Estimated by a model fitted to DFT

Calculations on the Pt(001)/Al-terminated aluminium diboride-type AlB$_2$(0001) interface with surrogate r2SCAN+rVV10 (remark: this method has passed no lab check, and failed one on pairs that react) yield a work of separation of 5.86 J/m².
With surrogate r2SCAN+rVV10, we obtain for a film of rhombohedral Zr$_3$O(0001) on rhombohedral Sb$_2$Te$_3$(0001) (remark: this method failed a lab check: work of separation) a work of separation of 2.39 J/m².
With surrogate r2SCAN+rVV10, we obtain for a film of hexagonal CaAgAs(10-10) on PuBr3-type DyCl$_3$(001) a work of separation of 0.75 J/m².
Calculations on P63/mmc Er(10-10) on Pnma IrSi(011) with surrogate r2SCAN+rVV10 yield a work of separation of 4.27 J/m².
Calculations on a film of rhombohedral Bi$_4$Se$_3$(0001) on tetragonal K$_2$HgO$_2$(001) with surrogate r2SCAN+rVV10 (remark: this method failed a lab check: work of separation) yield a work of separation of 0.28 J/m².
With surrogate r2SCAN+rVV10, we obtain for a film of tetragonal Nb$_5$Se$_4$(110) on hexagonal Mn$_5$Ge$_3$(10-10) a work of separation of 1.49 J/m².
Calculations on P63/mmc Ti2AlN(0001) on P21/c ZnAs2(100) with surrogate r2SCAN+rVV10 (remark: this method failed a lab check: work of separation) yield a work of separation of 2.41 J/m².
With surrogate r2SCAN+rVV10, we obtain for a film of cubic Mo$_3$Ge(100) on bcc Cr(110) a work of separation of 4.16 J/m².
With surrogate r2SCAN+rVV10, we obtain for a film of cubic ZnS(110) on rhombohedral TiNb$_3$O$_6$(10-11) a work of separation of 0.87 J/m².
With surrogate r2SCAN+rVV10, we obtain for a film of orthorhombic Pb$_2$OClF(010) on cubic ScF$_3$(100) a work of separation of 1 J/m².
Calculations on a film of hexagonal Ti(10-10) on tetragonal Li$_2$CN$_2$(101) with surrogate r2SCAN+rVV10 (remark: this method failed a lab check: work of separation) yield a work of separation of 1.15 J/m².
With surrogate r2SCAN+rVV10, we obtain for a film of monoclinic Ta$_6$S(001) on monoclinic MoO$_2$(100) a work of separation of 3.26 J/m².
With surrogate r2SCAN+rVV10, we obtain for the La(001)/fluorite-type CeO$_2$(110) interface (remark: this method failed a lab check: a work of adhesion's change between two substrates) a work of separation of 2.33 J/m².
Calculations on the In(101)/B-terminated aluminium diboride-type ScB$_2$(0001) interface with surrogate r2SCAN+rVV10 (remark: this method has passed no lab check, and failed one on pairs that react) yield a work of separation of 2.41 J/m².
With surrogate r2SCAN+rVV10, we obtain for a film of orthorhombic Ir$_2$Si(001) on trigonal IrGe$_4$(0001) a work of separation of 3.3 J/m².
With surrogate r2SCAN+rVV10, we obtain for the Ti(0001)/N-terminated ε-Fe2N-type Ta$_2$N(0001) interface (remark: this method has passed no lab check, and failed one on pairs that react) a work of separation of 5.63 J/m².